Surrogate-model predictions

[surrogate r²SCAN+rVV10] Pmn21 AgCd2GaS4(010) on R-3m Ba2NF(01-12): interface separation energy = 0.7 J m⁻²
[surrogate r²SCAN+rVV10] CuI(11-20) [P63mc] deposited on Ta2O5(111) [C2/c]: interface separation energy = 0.4 J m⁻²
[surrogate r²SCAN+rVV10] Fe3Al(100) [Fm-3m] deposited on Li(111) [Im-3m]: interface separation energy = 1.9 J m⁻²
[surrogate r²SCAN+rVV10] Cu2GeTe3(101) [Imm2] deposited on V3Sn(111) [Pm-3n]: interface separation energy = 3.2 J m⁻²
[surrogate r²SCAN+rVV10] CoB(001) [Pnma] deposited on Pd4Se(100) [P-421c]: interface separation energy = 4.4 J m⁻²
[surrogate r²SCAN+rVV10] RbHoS2(0001) [R-3m] deposited on BeTe(111)A [F-43m]: interface separation energy = 0.3 J m⁻²
[surrogate r²SCAN+rVV10] Fd-3m LaPt2(111) on Pnma GeSe(100) (remark: this method failed a lab check: work of separation): interface separation energy = 1.7 J m⁻²
[surrogate r²SCAN+rVV10] LaH2(111) [Fm-3m] deposited on V3Sb(110) [Pm-3n]: interface separation energy = 2.4 J m⁻²
[surrogate r²SCAN+rVV10] I4/mcm TiSb2(101) on I-42m Cu2CdSnS4(001) (remark: this method failed a lab check: work of separation): interface separation energy = 0.8 J m⁻²
[surrogate r²SCAN+rVV10] Si3Ge(110) [P-4m2] [diamond structure (100)] deposited on KMgH3(100) [Pm-3m]: interface separation energy = 1.3 J m⁻²
[surrogate r²SCAN+rVV10] Zn(0001) on Ca-ended CaSnO3(010) (orthorhombic perovskite structure) (remark: this method failed a lab check: a work of adhesion's change between two substrates): work of interfacial separation per unit area = 0.9 J m⁻²
[surrogate r²SCAN+rVV10] NaO(10-10) [P-62m] deposited on HoN(100) [Fm-3m]: interface separation energy = 1.1 J m⁻²
[surrogate r²SCAN+rVV10] NdCd(111) [Pm-3m] deposited on SrSi6N8(010) [Imm2] (remark: this method failed a lab check: work of separation): interface separation energy = 2 J m⁻²
[surrogate r²SCAN+rVV10] Cu(100) [Fm-3m] deposited on K2PdCl4(201) [P4/mmm] (remark: this method failed a lab check: work of separation): interface separation energy = 0.6 J m⁻²
[surrogate r²SCAN+rVV10] R-3m Sb2Te2Se(0001) on Ibam SiS2(100): interface separation energy = 0.1 J m⁻²
[surrogate r²SCAN+rVV10] Au(111)/MgSiN2(100) interface (remark: this method failed its lab check): work of interfacial separation per unit area = 1.4 J m⁻²